Estimated by a model fitted to DFT

Task: estimate the ML-predicted r²SCAN+rVV10 result for a Pd$_{2}$B(110) (Pnnm)/SnS(100) (Pnma) junction (remark: this method failed a lab check: work of separation).
Answer: work per unit area to separate the interface into two free surfaces 1.12 J/m^2